Estimated by a model fitted to DFT

crystal	theory	work of separation [J/m²]
tetragonal CoPt (100) with an orthorhombic SrSn (111) overlayer	ML-r2SCAN+rVV10	2.6
fcc Cu (111) with a FeB-type ZrGe (010) overlayer	ML-r2SCAN+rVV10	2.8
orthorhombic RbO (011) with a cubic BaF2 (111) overlayer	ML-r2SCAN+rVV10	0.2
cubic PbTe (111) with an orthorhombic YCuS2 (100) overlayer	ML-r2SCAN+rVV10	0.4